La9Ni2In3 (No. 189)
functional: ML-r2SCAN
modulus of rigidity (G): 14.8 GPa